Machine-learning estimates, not calculations

Q: What does ML-predicted r2SCAN+rVV10 give for a C15 HfMo2(100)/hexagonal Hf(0001) junction?
A: The work of separation W_sep is 4.27 J m⁻².

Q: What does ML-predicted r2SCAN+rVV10 give for a tetragonal WSi2(001)/cubic Sc2O3(100) junction (remark: this method failed a lab check: work of separation)?
A: The work of separation W_sep is 1.72 J m⁻².

Q: What does ML-predicted r2SCAN+rVV10 give for Cmcm BaPd(010) on I4/mmm MoSi2(001)?
A: The work of separation W_sep is 1.58 J m⁻².

Q: What does ML-predicted r2SCAN+rVV10 give for a rhombohedral LiCoO2(10-14)/tetragonal AgIn5Se8(001) junction?
A: The work of separation W_sep is 0.54 J m⁻².

Task: estimate the ML-predicted r2SCAN+rVV10 result for Pmmn Cu3Al(100) on R-3 CaSnF6(01-12) (remark: this method failed a lab check: work of separation).
Answer: work of separation W_sep 0.54 J m⁻²

Q: What does ML-predicted r2SCAN+rVV10 give for a hexagonal Nd(0001)/C15 YRh2(100) junction?
A: The work of separation W_sep is 3.04 J m⁻².

Task: estimate the ML-predicted r2SCAN+rVV10 result for P6222 TaGe2(0001) on Pnma PtSi(101).
Answer: work of separation W_sep 2.81 J m⁻²

Q: What does ML-predicted r2SCAN+rVV10 give for Ag(111) on a MgB2(10−11) substrate (remark: this method has passed no lab check, and failed one on pairs that react)?
A: The work of separation W_sep is 1.9 J m⁻².

Q: What does ML-predicted r2SCAN+rVV10 give for a hexagonal Co(10-11)/MAX-phase Ti2AlN(0001) junction?
A: The work of separation W_sep is 5.19 J m⁻².

Q: What does ML-predicted r2SCAN+rVV10 give for R-3c RhF3(01-12) on P-3m1 SrMg2Sb2(0001)?
A: The work of separation W_sep is 2 J m⁻².

Q: What does ML-predicted r2SCAN+rVV10 give for a hexagonal Y5Ge3(10-10)/chalcopyrite CuInTe2(110) junction (remark: this method failed a lab check: work of separation)?
A: The work of separation W_sep is 1.87 J m⁻².

Task: estimate the ML-predicted r2SCAN+rVV10 result for La(111) on ReB2(10−10) (rhenium diboride structure) (remark: this method has passed no lab check, and failed one on pairs that react).
Answer: work of separation W_sep 3.54 J m⁻²

Q: What does ML-predicted r2SCAN+rVV10 give for a L12 NbIr3(110)/orthorhombic Ca2SnO4(101) junction (remark: this method failed a lab check: work of separation)?
A: The work of separation W_sep is 2.37 J m⁻².

Task: estimate the ML-predicted r2SCAN+rVV10 result for R-3m Al4C3(0001) on P42/mnm SnO2(101).
Answer: work of separation W_sep 1.71 J m⁻²

Task: estimate the ML-predicted r2SCAN+rVV10 result for a cubic Ca(111)/cubic AlP(111)A junction (remark: this method failed a lab check: work of separation).
Answer: work of separation W_sep 1.88 J m⁻²

Q: What does ML-predicted r2SCAN+rVV10 give for a cubic PbTe(110)/orthorhombic LaInO3(100) junction?
A: The work of separation W_sep is 0.62 J m⁻².